amorphous Mg47Hf44W9 oxide; ML-r²SCAN with HSE06's shift (remark: a learned potential made the glass; this method failed a lab check); predicted E_Tauc: 4.49 eV
amorphous Al87Co13 oxynitride with 35% N; ML-r²SCAN with HSE06's shift (remark: a learned potential made the glass; this method failed a lab check); predicted E_Tauc: 3.80 eV
amorphous Si36Se44Te20; ML-r²SCAN with HSE06's shift (remark: a learned potential made the glass; this method failed a lab check); predicted E_Tauc: 1.92 eV
amorphous Si–Al–Zr–O (22.2 at.% Si, 8.3 at.% Al, 4.2 at.% Zr and 65.3 at.% O); ML-r²SCAN with HSE06's shift (remark: a learned potential made the glass; this method failed a lab check); predicted E_Tauc: 5.85 eV